Machine-learning estimates for known or invented materials (not first-principles results).

When antimony incorporated on the tellurium sublattice in marcasite-type osmium ditelluride is calculated with ML-DD-RSH-CAM (remark: further charges may be stable), the (1-/0) thermodynamic transition level above the valence band edge is 0.0 eV.